A fitted model's guesses.

Calculations on FrKCd3O4 (space group Cm, #8) with ML-DFT-r2SCAN yield a CBM effective mass of 0.252 m₀.
Calculations on Cd5Te4Se (space group I-4m2, #119) with ML-r²SCAN+rVV10 yield a shear modulus of elasticity of 13.5 GPa.
With ML-r²SCAN+rVV10, we obtain for LiPo (space group P2/c, #13) a bulk elastic modulus of 25.5 GPa.
Calculations on an Ama2 Sr2GeSe4(010)/P2_12_12_1 As2O5(100) junction with ML-r²SCAN+rVV10 with HSE06 band edges yield a valence band discontinuity ΔE_v (positive if higher in Sr2GeSe4) of 2.79 eV.
Calculations on MgInGaS4 (space group I-4, #82) with ML-DFT-HSE06 yield a predicted band gap of 3.39 eV.
Calculations on NaScSiO4 (space group Pnma, #62) (at a temperature of 300 K) with ML-DFT-r2SCAN yield an isotope-pure lattice thermal conductivity (LTC) of 6.2 W/(m K).
With ML-r²SCAN+U, we obtain for the (100) surface plane of lutetium scandate (LuScO3) (space group Pna2_1, #33) (from the bulk band edges) an ionisation energy of 6.25 eV.
Calculations on CoMn2O5 (space group Cc, #9) with ML-r²SCAN+U yield an E_form of -1.70 eV per atom.
With ML-r²SCAN with HSE06's shift, we obtain for glassy Ge0.5Sb0.2Te0.22Se0.08 (remark: a learned potential made the glass; this method failed a lab check) a predicted E_Tauc of 0.32 eV.
Calculations on LiNdTiO4 (space group P4/nmm, #129) with ML-DFT-r2SCAN yield a shear modulus of elasticity of 66 GPa.
With ML-r²SCAN with HSE06 band edges, we obtain for YSb on ZnO(000-1) (remark: this method failed a lab check) a Schottky barrier to the conduction band of 0.28 eV.
Calculations on GdY2ReO8 (space group P1, #1) with ML-DFT-HSE06 yield a high-frequency dielectric constant of 4.40.
Calculations on a neutral missing sulfur atom (VS) in AcS (space group Fm-3m, #225) (in the sulfur-rich limit) with ML-r²SCAN+rVV10 yield a ΔE_f of 5.42 eV.
With ML-r²SCANh, we obtain for NaSiBO4 (space group Cc, #9) an E_form of -2.73 eV per atom.
Calculations on the dilute limit of Sn doping in bismuth (Bi) (space group R-3m, #166) with ML-r²SCAN+rVV10 yield a solution energy relative to the elemental solute of 0.24 eV.
With ML-DFT-r2SCAN, we obtain for glassy SiAlOxNy (Si:Al = 92:8, O:N = 32:68) (remark: a learned potential made the glass) a static relative permittivity ε_r of 7.43.
Calculations on Ti4GeN2 (space group Cmcm, #63) with ML-DFT-r2SCAN yield a bulk elastic modulus of 203 GPa.
Calculations on glassy Ta0.77Sr0.23O2.155 with ML-r²SCAN+rVV10 (remark: a learned potential made the glass) yield a formation energy relative to the pure elements of -3.14 eV per atom.
Calculations on Cl on O's site in AlTaO4 (space group Pbcn) (in the growth that favours it most) with ML-r²SCAN with HSE06 band edges (remark: further charges may be stable) yield a midgap formation energy of 1.25 eV.
With ML-DFT-HSE06, we obtain for Al3F11 (100) (space group C2/c, #15) (from the bulk band edges) an ionisation energy of 12.06 eV.
Calculations on glassy SiAlOxNy (Si:Al = 86:14, O:N = 80:20) with an ML model of a learned potential yield a dens. of 2.47 g/cm³.
With ML-DFT-r2SCAN, we obtain for YPd4P2 (space group P4_2/mnm, #136) a resistivity ρ at 300 K of 51 uOhm cm.
With ML-r²SCAN+rVV10, we obtain for amorphous La35Al29Zr24Ti12 oxide (remark: a learned potential made the glass) a formation energy relative to the pure elements of -3.56 eV per atom.
With ML-r²SCAN+rVV10, we obtain for CsLiBe2I3Br3 (space group P-1, #2) a CBM effective mass of 0.57 m₀.